Ca3VN4 in Pm-3m, Ca and V on each other's sites, charge: 0; ML-r2SCAN meta-GGA; swap energy ΔE_swap for two nearby atoms: 1.42 eV
Zr2Co2Ga3Al7 in I4mm, Co and Zr on each other's sites, charge: 0; ML-r2SCAN meta-GGA; swap energy ΔE_swap for two nearby atoms: 2.82 eV
amorphous 92.5ZrO2-4.8Lu2O3-2.7Al2O3 (mol%); ML-r2SCAN meta-GGA (remark: a learned potential made the glass); static dielectric constant ε0: 22.5
NaScMo2O8 in P-3m1; ML-r2SCAN meta-GGA; total (electronic + ionic) dielectric constant: 9.1
amorphous Hf89Al11 oxide; ML-r2SCAN+rVV10 (remark: a learned potential made the glass); density (d): 9.02 g/cm3
a-W59Si41; ML-r2SCAN meta-GGA (remark: a learned potential made the glass); energy of formation: 0.12 eV atom⁻¹
a-Ge31As33Ag10Se26; ML-r2SCAN+rVV10 (remark: a learned potential made the glass); E-modulus: 39.9 GPa
titanium aluminide (110) deposited on PtCoO2(0001); ML-r2SCAN+rVV10 (remark: this method failed a lab check); interfacial work of separation: 6.78 J/m^2
Y5Ni4Al in P4/m, (100) surface; ML-r2SCAN meta-GGA; WF: 3.11 eV
Sb2S3 in P2_1/c; ML-r2SCAN+rVV10; effective mass of holes: 1.08 mₑ
Y3CuTe2 in C2/m; ML-r2SCAN meta-GGA; plasma energy: 2.08 eV
Nd2HfS5 in Pnma, N dopant on a S site, at the chemical potential limit most favorable to the defect; ML-r2SCAN with HSE06 band edges (remark: further charges may be stable); defect formation energy at mid-gap: 1.82 eV
AlGaN (56.25% Al)/InAlN (18.75% In) heterojunction on Al0.6875Ga0.3125N(0001); ML-HSE06 + SOC (remark: this method failed a lab check); valence band offset (Al0.5625Ga0.4375N relative to In0.1875Al0.8125N): -0.17 eV
HfZrMoCu in F-43m, neutral Cu vacancy, μ_Cu at the Cu-rich limit; ML-r2SCAN meta-GGA; E_f: 1.25 eV
Y2ZnPbF10 in C2/c; ML-r2SCAN meta-GGA; conduction-band effective mass: 1.53 mₑ
MgTi3Cu6Ir2Ru4 in P3; ML-r2SCAN meta-GGA; bulk resistivity at room temperature: 29.1 micro-ohm cm
CaHfN2 in P4/nmm; ML-r2SCAN meta-GGA; optical dielectric constant: 6.17
K2CaCl4 in I4/mmm; ML-r2SCAN meta-GGA; shear elastic modulus: 9.4 GPa
BaW6N9 in P-62m, neutral N vacancy, μ_N at the N-rich limit; ML-r2SCAN meta-GGA; E_f: 1.83 eV
YSbSe in P4/nmm, (111) surface; ML-r2SCAN meta-GGA; WF: 4.07 eV
ZnTl2F8 in P2_1/c, Tl-on-Zn antisite; ML-r2SCAN with HSE06 band edges (remark: further charges may be stable); donor level (+1/0) above Ev: 3.10 eV
Ba2Hf3O8 in C2/m; ML-PBE0 (remark: without LO-TO splitting); highest phonon wavenumber at q = 0 (without LO–TO splitting): 663 cm^-1
P6/mmm ScB2(10-11) on Cmc21 ZrGeTe4(010); ML-r2SCAN+rVV10 with HSE06 band edges (remark: this method failed a lab check); electron Schottky barrier: 0.29 eV
Cu2GeSe3 in Cc, Ni dopant on a Cu site; ML-HSE06 hybrid DFT (remark: further charges may be stable); acceptor ionization energy (0/-1): 0.72 eV